Estimated by a model fitted to DFT

monoclinic hafnium dioxide (P21/c), C_O–P_Hf
functional: ML-estimated HSE06
remark: shallow levels aren't counted
charge-state transition level (3-/-) referenced to the VBM: 4.94 eV